Approximate values from a learned model for materials that may not exist:

compound  symmetry  method  electron-phonon resistivity at 300 K [μΩ·cm]
Fe<sub>2</sub>CoRh<sub>6</sub>  #69  ML-DFT (r2SCAN)  18
Mg5MnRh6  Cmmm  ML-DFT (r2SCAN)  12
Ni3Co4Bi  P4/mmm  ML-DFT-PBEsol  13
Ba<sub>9</sub>ScGa<sub>9</sub>Cu<sub>7</sub>Ge  #1  ML-DFT (r2SCAN)  145
TaS3  C2/m  ML-DFT (r2SCAN)  103
Co3SnGe2  P6/mmm  ML-DFT-PBEsol  9
FeZr<sub>6</sub>  #63  ML-DFT (r2SCAN)  107
LaNiRhAl2  P4/nmm  ML-DFT (r2SCAN)  34